Output of a DFT surrogate for real and hypothetical materials (not calculations).

With ML-HSE06 hybrid DFT, we obtain for PuRb2F7 in C2/c, monoclinic an estimated band gap of 3.26 eV.
Calculations on FeRhPtGa in I-4m2 with ML-r2SCAN meta-GGA yield a bulk modulus of 214 GPa.
Calculations on P-43m Cu3NbSe4(100) on Fm-3m PbS(100) with ML-r2SCAN+rVV10 with HSE06 band edges yield a valence offset (film less substrate) of -0.82 eV.
Calculations on LaTc/a-ZrO2 with ML-r2SCAN meta-GGA (remark: a learned potential made the glass) yield a unrelaxed work of separation of 3.14 J/m².